Estimates for ideal, clean interfaces

1. tetragonal Sn (110)/cubic Na3OCl (110) interface: surrogate r²SCAN+rVV10 (remark: this method failed a lab check: work of separation) W_sep 0.6 J/m2
2. tetragonal SrNb4O6 (001)/tetragonal Cu2HgSiTe4 (001) interface: surrogate r²SCAN+rVV10 (remark: this method failed a lab check: work of separation) W_sep 1.1 J/m2